Surrogate-model predictions

compound	theory	remark	W_sep [J m⁻²]
Ta4AlC3(0001) (P63/mmc) deposited on AgScO2(0001) (R-3m)	ML-estimated r2SCAN+rVV10	this method failed a lab check: work of separation	2.46
ZrGe(001) (Pnma) deposited on NaYS2(0001) (R-3m)	ML-estimated r2SCAN+rVV10	this method failed a lab check: work of separation	0.95